Estimates for ideal, clean interfaces

ML-predicted r2SCAN+rVV10 run on cubic DyH2(111) on an orthorhombic SiS2(100) substrate (remark: this method failed a lab check: work of separation) finished: work per unit area to separate the interface into two free surfaces = 0.4 J m-2
ML-predicted r2SCAN+rVV10 run on cubic YZn(100) on a cubic SrS(100) substrate (remark: this method failed a lab check: work of separation) finished: work per unit area to separate the interface into two free surfaces = 0.8 J m-2
ML-predicted r2SCAN+rVV10 run on hexagonal Os(10-10) on an orthorhombic YF3(010) substrate (remark: this method failed a lab check: work of separation) finished: work per unit area to separate the interface into two free surfaces = 0.5 J m-2
ML-predicted r2SCAN+rVV10 run on cubic C(111) on a cubic Mg3NF3(100) substrate finished: work per unit area to separate the interface into two free surfaces = 1.6 J m-2
ML-predicted r2SCAN+rVV10 run on cubic HoRh(110) on a SiO2(110) [I-42d] substrate (remark: this method failed a lab check: work of separation) finished: work per unit area to separate the interface into two free surfaces = 2.6 J m-2
ML-predicted r2SCAN+rVV10 run on orthorhombic NiB(010) on a cubic LaN(100) substrate (remark: this method failed a lab check: work of separation) finished: work per unit area to separate the interface into two free surfaces = 1.6 J m-2
ML-predicted r2SCAN+rVV10 run on tetragonal Hf3Te2(001) on a cubic ZrMo2(100) substrate finished: work per unit area to separate the interface into two free surfaces = 2 J m-2
ML-predicted r2SCAN+rVV10 run on cubic Mo3Al2C(100) on a tetragonal HgCdTe2(100) [zincblende (110)] substrate (remark: this method failed a lab check: work of separation) finished: work per unit area to separate the interface into two free surfaces = 1.8 J m-2
ML-predicted r2SCAN+rVV10 run on cubic Ta(100) on a tetragonal InGaSb2(100) [zincblende (110)] substrate (remark: this method failed a lab check: work of separation) finished: work per unit area to separate the interface into two free surfaces = 2.8 J m-2
ML-predicted r2SCAN+rVV10 run on cubic CoAl(110) on a cubic Ti3AlN(110) substrate finished: work per unit area to separate the interface into two free surfaces = 4.3 J m-2
ML-predicted r2SCAN+rVV10 run on cubic Al(111) on a tetragonal LiOH(001) substrate (remark: this method failed a lab check: work of separation) finished: work per unit area to separate the interface into two free surfaces = 0.2 J m-2
ML-predicted r2SCAN+rVV10 run on hexagonal Tm(10-10) on an orthorhombic YSi(010) substrate finished: work per unit area to separate the interface into two free surfaces = 2 J m-2
ML-predicted r2SCAN+rVV10 run on interface between Cd(0001) and Nb2C(01−12) (remark: this method has passed no lab check, and failed one on pairs that react) finished: reversible work per unit area to separate the interface into two free surfaces = 2.4 J m-2
ML-predicted r2SCAN+rVV10 run on interface between V(110) and C49-type TiSi2(001) (remark: this method has passed no lab check, and failed one on pairs that react) finished: reversible work per unit area to separate the interface into two free surfaces = 4.2 J m-2
ML-predicted r2SCAN+rVV10 run on Pm-3m CuAu3(110) on Im-3m Ta(100) finished: work per unit area to separate the interface into two free surfaces = 4.5 J m-2
ML-predicted r2SCAN+rVV10 run on cubic Mo3Ge(100) on an orthorhombic CaSO4(010) substrate (remark: this method failed a lab check: work of separation) finished: work per unit area to separate the interface into two free surfaces = 0.7 J m-2
ML-predicted r2SCAN+rVV10 run on tetragonal NbAs(103) on an orthorhombic KAuO2(001) substrate (remark: this method failed a lab check: work of separation) finished: work per unit area to separate the interface into two free surfaces = 0.4 J m-2
ML-predicted r2SCAN+rVV10 run on tetragonal Zr2Ni(101) on an orthorhombic AgCuS(100) substrate (remark: this method failed a lab check: work of separation) finished: work per unit area to separate the interface into two free surfaces = 3 J m-2
ML-predicted r2SCAN+rVV10 run on P4/mmm FeNi(101) on P63/m Si3N4(10-10) (remark: this method failed a lab check: work of separation) finished: work per unit area to separate the interface into two free surfaces = 2.9 J m-2
ML-predicted r2SCAN+rVV10 run on orthorhombic NiSi(001) on an orthorhombic ScAlN2(010) [wurtzite (10-10)] substrate (remark: this method failed a lab check: work of separation) finished: work per unit area to separate the interface into two free surfaces = 3.8 J m-2
ML-predicted r2SCAN+rVV10 run on P63/mmc Ti2AlC(0001) on C2/c Y2MoO6(010) (remark: this method failed a lab check: work of separation) finished: work per unit area to separate the interface into two free surfaces = 4.1 J m-2
ML-predicted r2SCAN+rVV10 run on Fm-3m TaC(100) on P21 HfZrO4(001) [ferroelectric hafnia (100)] (remark: this method failed a lab check: work of separation) finished: work per unit area to separate the interface into two free surfaces = 2.1 J m-2
ML-predicted r2SCAN+rVV10 run on Fm-3m HfN(100) on R-3m Sb(0001) finished: work per unit area to separate the interface into two free surfaces = 1.1 J m-2
ML-predicted r2SCAN+rVV10 run on Fm-3m La(100) on Pnma Ca2Sn(001) (remark: this method failed a lab check: work of separation) finished: work per unit area to separate the interface into two free surfaces = 1.3 J m-2